# Estimates from a network trained on simulations for real and hypothetical materials (not calculations)

We ran ML-r2SCAN meta-GGA on Cs3Cd2VSe6 (C2/c) (300 K) and found that its lattice thermal conductivity κ_pure of isotopically pure material is 0.264 W/(m·K). We ran ML-r2SCAN meta-GGA on CsNa3Nd4Ta12Sb4O48 (Pm) (300 K) and found that its lattice thermal conductivity κ_pure of isotopically pure material is 2.29 W/(m·K).